crystal, space group, system, theory, remark, result
monoclinic STiO5, P21/c, substitutional Nb impurity at the Ti site, ML-r2SCAN with HSE06 band edges, further charges may be stable, (0/−1) CTL above the VBM 4.04 eV
monoclinic LiCdMn2H2V3O12(110) slab, C2/c, from the bulk band edges, ML-DFT-HSE06, -, IP 6.80 eV
"interface of β-Ga0.75Al1.25O3 with β-Ga1.25Al0.75O3, pseudomorphic on β-Ga2O3(−201)", -, -, an ML model of a dielectric-dependent hybrid+SOC, this method failed a lab check, valence-band offset (β-Al1.25Ga0.75O3 minus β-Al0.75Ga1.25O3) -0.16 eV
rhombohedral Au11Mg3Ba10, R-3m, -, ML-DFT-r2SCAN, -, predicted Eg 0.00 eV
orthorhombic Sr3Ge10N6Cl2O13, Cmcm, at T = 300 K, ML-DFT-r2SCAN, -, isotope-pure lattice thermal conductivity (LTC) 1.79 W/m·K
triclinic Sn2CuNb6O18, P-1, "Cu_Nb + Nb_Cu antisite pair, charge: 0", ML-DFT-r2SCAN, -, swap energy ΔE_swap for two nearby atoms 1.51 eV
a-(SiO2)0.51(MgO)0.448(Al2O3)0.042, -, -, ML-r2SCAN+rVV10, a learned potential made the glass, ΔEf -3.01 eV/atom
Mg7Zr2O8(OH)6, P63, -, ML-DFT-r2SCAN, -, electron effective mass 1.82 m_0
"trigonal La2O3(0001)/Heusler Co2FeGa(111), coincidence cell 4", -, -, ML-r2SCAN+rVV10, this method failed a lab check, work per unit area to separate the interface into two free surfaces 1.94 J/m^2
tetragonal La2BSn2, P4/mbm, -, ML-DFT-r2SCAN, -, bulk modulus 63 GPa
monoclinic AlBr3O9, P21/c, -, ML-DFT-r2SCAN, -, low-frequency dielectric constant 6.21
Am4CdTe2S, Imma, -, ML-DFT-HSE06, -, predicted Eg 0.00 eV
monoclinic NbTe4I, C2/c, -, ML-r2SCAN+rVV10, -, direction-averaged phonon thermal conductivity of the isotopically pure crystal at 300 K from the Boltzmann transport equation with r2SCAN 1.55 W/m·K
SrMgPtO4, Pnnm, -, ML-PBEsol+U, -, electronic contribution to the dielectric constant 5.25
OsSi deposited on a-ZrO2, -, -, ML-DFT-r2SCAN, a learned potential made the glass; this method failed a lab check, eWF 4.07 eV
monoclinic NdV2O10P2(001) slab, P21/c, from the bulk band edges, ML-DFT-HSE06, 4f levels left out, IP 7.31 eV